Estimates for ideal, clean interfaces

Task: estimate the estimated r2SCAN+rVV10 result for ZnO(10-10) deposited on LaBO<sub>3</sub>(101).
Answer: work of separation (WoS) 1.09 J/m2

Q: What does estimated r2SCAN+rVV10 give for OsSi(100) deposited on BeSiN<sub>2</sub>(010)?
A: The work of separation (WoS) is 3.56 J/m2.